Task: estimate the ML-r2SCAN result for LiSbS2 (101) in C2/c.
Answer: ionization potential 4.99 eV

Q: What does ML-r2SCAN give for TiSn3F12 (001) in P-1?
A: The ionization potential is 7.59 eV.

Q: What does ML-r2SCAN give for the (11-20) surface of Y3AlThGe3Te14 in R-3m?
A: The ionization potential is 5.18 eV.

Q: What does ML-r2SCAN give for Ca4GeN4 (110) in P21/c?
A: The ionization potential is 2.81 eV.